# Machine-learning estimates

Calculations on melt-quenched amorphous Se0.56Ge0.29Sn0.15 with ML-r²SCAN (remark: a learned potential made the glass) yield a static dielectric constant of 22.3.
Calculations on amorphous B0.8Sc0.2O1.5 on GaN with ML-r2SCAN with hybrid band edges (remark: a learned potential made the glass; this method failed a lab check) yield an electron barrier of 3.94 eV.